Machine-learning estimates, not calculations

formula & space group & system & functional & binding energy (positive if they attract) (Mo_In(+1) + Cu_i(+1) + e⁻ → Mo_In–Cu_i(+1)) [eV] \\
\hline
bixbyite indium(III) oxide & Ia3̄, #206 & Cu–Mo defect pair (Cuᵢ–Mo_In) & ML-predicted HSE06 & 0.12 \\